Approximate values: calculated results with some random noise added.

Density functional theory with approximate HSE puts the complex binding energy (positive = bound) for Fermi energy at mid-gap for a V$_\text{Sb}$-Be$_\text{Ga}$ pair in zinc-blende gallium antimonide (F$\bar{4}$3m, No. 216) (remark: v_Sb can rearrange into a lower defect) at about 0.04 eV.
Using approximate r²SCAN, we find that the highest saddle-point energy for solute jumps for the N–vacancy pair moving on the As sublattice in zinc-blende gallium arsenide (F$\bar{4}$3m, No. 216, q=-1) (remark: The lowest form's or the saddle's largest moves, in the smaller cell and then in HSE06, add up to over 0.8 Å, so HSE06's value is less sure) is about 2.0 eV.
In the approximate r²SCAN description of Pb_Ge or Pb_Si at the Si$_{0.75}$Ge$_{0.25}$/Si(110) interface (1.19×10¹⁴ per cm²) (remark: the alloy is an ordered stand-in), the ΔE$_{seg}$ (bulk Si → interface) is about -0.06 eV.
For a system consisting of Be diffusing interstitially in wurtzite zinc oxide (P6$_{3}$mc, No. 186, q=+2), the approximate HSE migration barrier in the (0 0 1) plane is about 0.68 eV.
The solute-vacancy binding energy (positive = attractive) for Si migration by the vacancy mechanism in Nb (Im-3m, bcc, on Nb's site, paired with a vacancy of Nb), according to approximate r²SCAN, is 0.5 eV.
Approximate HSE puts the metastable E$_{c}$ − ε(-1/0) for an Y$_\text{Hf}$-S$_\text{O}$ pair in baddeleyite-type hafnia (remark: a level of S_O–Y_Hf may be missing) at 3.95 eV.
According to approximate r²SCAN, the energy of segregation to the interface from within InP for N in place of As or P at the interface of In0.5Al0.5As on InP(001) (1.43×10¹⁴ per cm²) equals about -0.34 eV.
